Task: estimate the ML-r2SCAN+rVV10 result for bilayer ScI(OH)2 (group 62) (remark: this method failed a lab check).
Answer: separation energy per unit area 0.486 J/m²

Q: What does ML-r²SCAN give for Cu2Al2TeS3 (C2)?
A: The Tr(κL)/3 of the isotopically pure material at 300 K (BTE, r2SCAN functional) is 5.5 W/m-K.

Task: estimate the ML-r2SCAN+rVV10 with HSE06 band edges result for the Si_Ti defect in Hg2TiSiAs4 (I-4) (under the most favorable growth conditions for the defect) (remark: further charges may be stable).
Answer: defect formation energy at mid-gap 0.23 eV

Task: estimate the ML-r2SCAN+rVV10 result for amorphous 50.4B2O3-49.6MgO (mol%) (remark: a learned potential made the glass).
Answer: Young's modulus 67 GPa

Task: estimate the ML-r²SCAN result for NaRa2PuO6 (Fm-3m).
Answer: formation energy -2.76 eV/atom

Q: What does ML-r²SCAN give for TiTaSb (I4/mmm)?
A: The plasma energy ħω_p is 3.08 eV.

Q: What does ML-HSE06+SOC give for the Si0.71875Ge0.28125/Si0.96875Sn0.03125 heterojunction, pseudomorphic on Si0.59375Ge0.40625(001) (remark: this method failed a lab check)?
A: The valence band offset (first layer relative to the second layer) is 0.10 eV.

Q: What does ML-HSE06 give for the (001) surface plane of Mg2OSe (Pmmn) (from the bulk band edges)?
A: The E_vac − E_VBM is 5.73 eV.

Task: estimate the ML-r2SCAN+rVV10 result for a Ti2O3 (01-12)/MgGeN2 (010) junction (remark: this method failed a lab check).
Answer: work of separation per unit area 2.78 J/m²

Q: What does ML-r²SCAN give for Ra4Al2In4O13 (Cc) (remark: without LO-TO splitting)?
A: The ω_max(Γ) is 804 cm^-1.

Q: What does ML-r²SCAN give for Hg2CeN2 (R3)?
A: The ion-clamped dielectric constant is 13.9.

Q: What does ML-r²SCAN give for Li7TaO6 (P3121)?
A: The incompressibility is 101 GPa.

Q: What does ML-r²SCAN give for C10H6N6O3 (P-1)?
A: The static relative permittivity is 4.44.

Task: estimate the ML-r²SCAN result for a dilute solid solution of zinc in Ru (P63/mmc).
Answer: dissolution energy from the elemental solute 0.47 eV

Q: What does ML-r²SCAN give for ZrV2Ba4 (I4/mmm)?
A: The plasma energy ħω_p is 1.74 eV.

Q: What does ML-HSE06 give for Sb2TeH2Se3 (Cm)?
A: The ion-clamped dielectric constant is 10.4.

Task: estimate the ML-r2SCAN with hybrid band edges result for the interface between amorphous Nb0.7Y0.3O2.2 and 4H-SiC (remark: a learned potential made the glass; this method failed a lab check).
Answer: conduction-edge offset (barrier for electrons) -0.26 eV

Task: estimate the ML-r²SCAN result for amorphous 64WO3-36ZnO (mol%) (remark: a learned potential made the glass).
Answer: total dielectric constant (electronic + ionic) 10.7

Q: What does ML-r²SCAN give for the (211) surface of Zn3Ga9Sn4 (P-1)?
A: The electron work function is 4.23 eV.

Task: estimate the ML-r²SCAN result for the neutral V_Rh defect in YbRh3 (Pm-3m) (Rh-rich).
Answer: formation energy 1.17 eV

Q: What does ML-r²SCAN give for Hf3V on amorphous HfSiO4 with 2 O/nm² between them (remark: a learned potential made the glass; this method failed a lab check)?
A: The EWF is 3.93 eV.

Task: estimate the ML-r2SCAN with HSE06's shift result for amorphous Ta47Al32Ge21 oxide (remark: a learned potential made the glass; this method failed a lab check).
Answer: estimated E_Tauc 4.96 eV

Q: What does ML-r²SCAN give for ThSiC2 (P212121)?
A: The incompressibility is 161 GPa.

Q: What does ML-r2SCAN with HSE06 band edges give for CdS (10-10) covered by HfN (remark: this method failed a lab check)?
A: The ΦBn is 0.06 eV.

Q: What does ML-r2SCAN+rVV10 with HSE06 band edges give for a LaCu2 (10-11)/BAs (110) Schottky contact (remark: this method failed a lab check)?
A: The ΦBn is 1.40 eV.

Q: What does ML-r2SCAN+rVV10 give for P4/nmm BiOF(001) on P63/m Si3N4(10-10) (remark: this method failed a lab check)?
A: The work of separation per unit area is 1.63 J/m².

Task: estimate the ML-r2SCAN+rVV10 result for amorphous 55Ta2O5-25.2In2O3-19.8SiO2 (mol%) (remark: a learned potential made the glass).
Answer: Young's modulus 92 GPa

Task: estimate the ML-r2SCAN+rVV10 result for ML BiOBr in contact with Pt (111).
Answer: ideal work of separation (unrelaxed) 0.48 J/m²

Task: estimate the ML-r²SCAN result for the (11-23) surface plane of AgTaO3 (R-3c).
Answer: surface energy per unit area 1.02 J/m²

Q: What does ML-r²SCAN give for the amorphous SiO2/HfO2 interface modified by an oxide layer of 50 at.% Ge and 50 at.% Sr on a cation basis (remark: a learned potential made the glass; this method failed a lab check; the HfO2 is largely crystalline)?
A: The threshold voltage shift ΔVth is -0.633 V.

Q: What does ML-HSE06 give for the (110) surface plane of CaMn2O3 (I41/amd) (from the bulk band edges)?
A: The E_vac − E_VBM is 4.36 eV.

Task: estimate the ML-HSE06 result for the La_Ag defect in AgIn3P2Se2 (P-4m2) (remark: further charges may be stable).
Answer: (+/0) charge transition level above the VBM 0.94 eV